Estimates for ideal, clean interfaces

* hexagonal Sc₅Ge₃(101̄0) grown on tetragonal CuAlS₂(101): ML-r2SCAN+rVV10 (remark: this method failed a lab check: work of separation) work of separation 1.85 J/m2
* tetragonal CrO₂(110) grown on tetragonal CdSiAs₂(101): ML-r2SCAN+rVV10 (remark: this method failed a lab check: work of separation) work of separation 0.89 J/m2
* cubic Mo₃Ga(100) grown on defect chalcopyrite ZnAl₂Se₄(001): ML-r2SCAN+rVV10 (remark: this method failed a lab check: work of separation) work of separation 1.91 J/m2
* hexagonal NbSe₂(0001) grown on W5Si3-type V₅Si₃(101): ML-r2SCAN+rVV10 work of separation 2.2 J/m2
* face-centered cubic Pd(111) grown on monoclinic ZrTe₃(001): ML-r2SCAN+rVV10 work of separation 1.69 J/m2
* P63/mmc Pm(0001) on C2/m Nb6C5(11-1): ML-r2SCAN+rVV10 work of separation 3.22 J/m2
* hexagonal Ru(0001) grown on cubic LaSn₃(110): ML-r2SCAN+rVV10 work of separation 3 J/m2
* Pmmn Cu3Al(100) on Pm-3m VRh3(111): ML-r2SCAN+rVV10 work of separation 4.53 J/m2
* cubic YH₂(111) grown on tetragonal KInTe₂(211): ML-r2SCAN+rVV10 (remark: this method failed a lab check: work of separation) work of separation 0.92 J/m2
* orthorhombic TiSi(210) grown on CsCl-type YAg(110): ML-r2SCAN+rVV10 work of separation 2.26 J/m2
* Pm-3m BaNbO3(100) on P4/nmm PaAs2(001): ML-r2SCAN+rVV10 work of separation 1.81 J/m2
* Pnma IrGe(011) on P63/mmc Tc(0001): ML-r2SCAN+rVV10 work of separation 3.51 J/m2
* rhombohedral Sb₂Te₂Se(0001) grown on tetragonal KrF₂(101): ML-r2SCAN+rVV10 work of separation 0.31 J/m2
* body-centered cubic Nb(110) grown on orthorhombic SrSn(111): ML-r2SCAN+rVV10 work of separation 1.97 J/m2
* hexagonal Ti₂AlC(0001) grown on cubic LuS(100): ML-r2SCAN+rVV10 work of separation 2.41 J/m2
* R-3m BaNiF6(11-20) on P42/mmc PtS(110): ML-r2SCAN+rVV10 work of separation 0.66 J/m2